{"formula": "4H-SiC with an a-Nb₀.₇In₀.₃O₂.₂ overlayer", "xc": "ML-r2SCAN with hybrid band edges", "remark": "a learned potential made the glass; this method failed a lab check", "electron barrier [eV]": -0.30}
{"formula": "Ga₀.₇₅In₀.₂₅As/AlAs interface, (001) orientation, at the in-plane lattice constant of ZnS₀.₄₃₇₅Te₀.₅₆₂₅", "xc": "ML-HSE06 with spin–orbit coupling", "remark": "this method failed a lab check", "electron barrier from the first layer into the second [eV]": 0.47}
{"formula": "β-Al0.75In0.25GaO3/β-Al0.5Ga1.5O3 on β-AlIn0.5Ga0.5O3(010)", "xc": "an ML model of a dielectric-dependent hybrid with spin–orbit coupling", "remark": "this method failed a lab check", "hole barrier from the first layer into the second [eV]": -0.07}
{"formula": "(0001)-oriented LaPd₂Cu surface", "sg": "R-3m", "xc": "ML-DFT (r2SCAN)", "surface energy [J/m²]": 1.17}
{"formula": "NbS₃", "sg": "P-1", "case": "S-site vacancy", "xc": "ML-r2SCAN+rVV10 with HSE06 band edges", "remark": "further charges may be stable", "transition level above valence band (+1/0) [eV]": 0.38}
{"formula": "Be₂ZnSe₂S", "sg": "Cmc2₁", "xc": "ML-r2SCAN+rVV10", "mean lattice thermal conductivity with one isotope of each element at 300 K by the Boltzmann equation in r2SCAN [W/(m K)]": 24.3}
{"formula": "CoAgCr₂O₈", "sg": "I-4", "case": "evaluated at temperature T = 300 K", "xc": "ML-DFT (r2SCAN)", "isotopically pure lattice thermal conductivity [W/(m K)]": 1.62}
{"formula": "Ba2ScTaO6", "sg": "Fm-3m", "case": "N on O's site", "xc": "ML-hybrid DFT (HSE06)", "remark": "further charges may be stable", "transition level above valence band (+1/0) [eV]": 1.42}
{"formula": "SrY2InO", "sg": "P4/mmm", "case": "(001) surface", "xc": "ML-RPBE", "adsorption energy of OH by RPBE [eV]": -2.26}
{"formula": "(150)-oriented Ca₂LaPt surface", "sg": "Cmcm", "xc": "ML-RPBE", "adsorption energy of H by RPBE [eV]": -0.64}
{"formula": "amorphous Fe57La43 oxynitride with 10% N", "xc": "ML-DFT (r2SCAN)", "remark": "a learned potential made the glass", "static dielectric constant": 20.3}
{"formula": "AlP(001)–LaC₂ interface", "xc": "ML-r2SCAN with HSE06 band edges", "remark": "this method failed a lab check", "electron barrier [eV]": 0.39}
{"formula": "MgSnAsP", "sg": "I2₁2₁2₁", "case": "interstitial Na atom, at the defect's most favorable μ limit", "xc": "ML-r2SCAN+rVV10 with HSE06 band edges", "remark": "further charges may be stable", "formation energy with Fermi level in mid gap [eV]": 0.86}
{"formula": "Nd₂(SeO₃)₃", "sg": "Pnma", "xc": "ML-DFT (r2SCAN)", "shear modulus [GPa]": 30.0}
{"formula": "Al0.5625Ga0.4375Sb/In0.8125Ga0.1875As0.5Sb0.5 on AlSb(110)", "xc": "ML-HSE06 with spin–orbit coupling", "remark": "this method failed a lab check", "hole barrier from the first layer into the second [eV]": -0.04}
{"formula": "(110)-oriented AuGa₃O₆ surface", "sg": "P4/mbm", "xc": "ML-r2SCAN+U", "surface energy [J/m²]": 0.77}
{"formula": "(201)-oriented AgPdPt₂O₆ surface", "sg": "Cmmm", "xc": "ML-DFT (r2SCAN)", "work function [eV]": 5.85}
{"formula": "RbKAuP", "sg": "P21/m", "xc": "ML-DFT (r2SCAN)", "mean lattice thermal conductivity with one isotope of each element at 300 K by the Boltzmann equation in r2SCAN [W/(m K)]": 0.96}
{"formula": "ordered Ba₁₀.₅Ca₃.₅Ga₂AuN₃", "sg": "Pmm2", "xc": "ML-DFT (r2SCAN)", "predicted band gap [eV]": 0.00}
{"formula": "Zr₅Hg₃", "sg": "I4/mcm", "xc": "ML-DFT (r2SCAN)", "formation energy [eV per atom]": -0.22}
{"formula": "Ge3N4", "sg": "P63/m", "case": "Mn on Ge's site", "xc": "ML-DD-RSH-CAM", "remark": "further charges may be stable", "transition level above valence band (0/-1) [eV]": 2.07}
{"formula": "TiBeC", "sg": "P63/mmc", "xc": "ML-DFT (r2SCAN)", "predicted band gap [eV]": 0.00}
{"formula": "amorphous Ca89Mg9Al2 oxide", "xc": "ML-DFT (r2SCAN)", "remark": "a learned potential made the glass", "static dielectric constant": 13.5}
{"formula": "RaZr₆WO₁₆", "sg": "Ibam", "xc": "ML-hybrid DFT (HSE06)", "predicted band gap [eV]": 4.53}